Surrogate-model predictions

ML-predicted HSE06 gives substitutional Ti on the Mo site immediately neighbouring Lu at a site normally held by Mo in 2H-MoS2 (remark: shallow levels aren't counted) a ε(-1/-2) referenced to the valence band edge of 0.67 eV.

ML-predicted HSE06 predicts that an extra H atom between lattice sites and N at an interstitial site on neighbouring sites in bixbyite Y2O3 (remark: shallow levels aren't counted) has a +3/+2 ionization level above the VBM of 1.34 eV.

estimated HSE06 gives Sc on Hf's site next to Zn on Si's site in hafnon, HfSiO4 (remark: shallow levels aren't counted) a -2/-3 level relative to the VBM of 2.25 eV.

ML-HSE06 gives a complex of aluminum substituting for gallium and nitrogen at an oxygen site in β-Ga2O3 (remark: shallow levels aren't counted) a thermodynamic charge transition level (+4/+3) from the valence band of 0.83 eV.